Estimates, from a fitted model

Columns: ML-estimated energy gap [eV]; ML-estimated Debye characteristic temperature [K]
Re₃Hg₅BrO₁₅, 3.10, 170
Ba0.85Cd0.15Nb2P2O11, 3.47, 431
LiInI₃.₆S₀.₄O₁₂, 4.34, 237
Li0.25K0.75InO2, 3.82, 404
Zn(AsCO)₂, 2.82, 217
RbSb₅S₆, 1.69, 187
GdMg₂InS₅, 2.68, 304
SrIn₁.₉₄Sc₀.₀₆O₄, 3.79, 419
SbRhSe, 0.74, 329
V₂HI₃O₁₃, 2.38, 282
Al0.92Sb1.08Se0.06, 1.37, 275
Rb3Bi2Cl9, 3.02, 157
MnCd(SiN₂)₂, 3.05, 589
NiTi3O7 (P21/c), 2.37, 614
K₉Tb₈Br₃₃, 4.85, 139
Sr₃Sm₀.₀₂Bi₁.₀₄N₀.₉₇O₀.₀₅, 0.89, 259